- O8 Si1 Y4 (Pnma, orthorhombic), at 300 K: ML-DFT-r2SCAN isotopically pure lattice thermal conductivity 2.97 W/(m K)
- LaDy2In5O12 (R-3), temperature: 300: ML-DFT-r2SCAN mean lattice thermal conductivity with one isotope of each element at 300 K by the Boltzmann equation in r2SCAN 5.9 W/(m K)
- Cu2HfS3 (C2221): ML-DFT-r2SCAN mean lattice thermal conductivity with one isotope of each element at 300 K by the Boltzmann equation in r2SCAN 1.45 W/(m K)
- indium tin sulfide (In4SnS7) (Pc, monoclinic), at 300 K: ML-DFT-r2SCAN isotopically pure lattice thermal conductivity 0.65 W/(m K)
- Ca1 Ga1 N1 S1 (Pca21, orthorhombic): ML-DFT-r2SCAN mean lattice thermal conductivity with one isotope of each element at 300 K by the Boltzmann equation in r2SCAN 4.3 W/(m K)
- aluminum antimonide (AlSb) (F-43m, cubic), at 300 K: ML-r2SCAN+rVV10 isotopically pure lattice thermal conductivity 61 W/(m K)
- La4 O13 Si3 Sr1 (P63, hexagonal), at 300 K: ML-DFT-r2SCAN isotopically pure lattice thermal conductivity 1.70 W/(m K)
- ordered Cs0.5Rb1.5CuAs (Pm, monoclinic), temperature: 300: ML-r2SCAN+rVV10 mean lattice thermal conductivity with one isotope of each element at 300 K by the Boltzmann equation in r2SCAN 0.61 W/(m K)
- lanthanum dysprosium tin oxide (LaDySn2O6) (P21/c, monoclinic), at 300 K: ML-r2SCAN+U isotopically pure lattice thermal conductivity 2.37 W/(m K)
- silver gold sulfide (AgAu31S16) (R-3m, rhombohedral): ML-DFT-r2SCAN mean lattice thermal conductivity with one isotope of each element at 300 K by the Boltzmann equation in r2SCAN 0.71 W/(m K)
- rubidium magnesium tin phosphide (Rb2Mg3SnP4) (Ibam, orthorhombic), temperature: 300: ML-DFT-r2SCAN mean lattice thermal conductivity with one isotope of each element at 300 K by the Boltzmann equation in r2SCAN 1.66 W/(m K)
- SnGeS2 (Pmc21), at 300 K: ML-r2SCAN+rVV10 isotopically pure lattice thermal conductivity 2.62 W/(m K)